Surrogate-model predictions

{"compound": "TaN (10-11) [P-62m] with a TmTl (100) overlayer", "method": "estimated r²SCAN+rVV10", "work of separation [J/m²]": 3.19}
{"compound": "Ag (001)/NiSi2 (111)", "method": "estimated r²SCAN+rVV10", "remark": "this method has passed no lab check, and failed one on pairs that react", "work of separation [J/m²]": 2.08}
{"compound": "Cu3Au (110) with a VB (010) overlayer", "method": "estimated r²SCAN+rVV10", "work of separation [J/m²]": 3.89}
{"compound": "V2Se9 (110) with a GdInO3 (11-20) overlayer", "method": "estimated r²SCAN+rVV10", "work of separation [J/m²]": 0.51}
{"compound": "SrMg2N2 (0001) with a TaB (001) overlayer", "method": "estimated r²SCAN+rVV10", "remark": "this method failed a lab check: work of separation", "work of separation [J/m²]": 2.59}
{"compound": "P63/mmc WB2(0001) on Fm-3m La(100)", "method": "estimated r²SCAN+rVV10", "work of separation [J/m²]": 3.52}
{"compound": "Fm-3m Ni(110) on Fm-3m ErSb(100)", "method": "estimated r²SCAN+rVV10", "work of separation [J/m²]": 2.63}
{"compound": "ZnSe (110) with a NbAs (001) overlayer", "method": "estimated r²SCAN+rVV10", "remark": "this method failed a lab check: work of separation", "work of separation [J/m²]": 1.89}
{"compound": "TiAl3 (112) with a Ta2GaC (0001) overlayer", "method": "estimated r²SCAN+rVV10", "work of separation [J/m²]": 4.25}
{"compound": "Mg (0001) with a HfMo2 (110) overlayer", "method": "estimated r²SCAN+rVV10", "work of separation [J/m²]": 2.76}
{"compound": "Na (110)/PtSi (011)", "method": "estimated r²SCAN+rVV10", "remark": "this method has passed no lab check, and failed one on pairs that react", "work of separation [J/m²]": 1.6}
{"compound": "I4/mcm Ta2Ni(211) on P63mc BeO(11-20)", "method": "estimated r²SCAN+rVV10", "remark": "this method failed a lab check: work of separation", "work of separation [J/m²]": 1.29}
{"compound": "P63/mmc Ta4AlC3(0001) on Pm-3m Cu3Au(100)", "method": "estimated r²SCAN+rVV10", "work of separation [J/m²]": 4.49}
{"compound": "Cs2P3 (001) with a CaTi2O4 (010) overlayer", "method": "estimated r²SCAN+rVV10", "remark": "this method failed a lab check: work of separation", "work of separation [J/m²]": 0.34}
{"compound": "LuNbO4 (22-1) with a BaSnF6 (11-20) overlayer", "method": "estimated r²SCAN+rVV10", "work of separation [J/m²]": 1.12}
{"compound": "P63/mmc Co(0001) on P-3m1 La2O3(0001)", "method": "estimated r²SCAN+rVV10", "remark": "this method failed a lab check: work of separation", "work of separation [J/m²]": 1.25}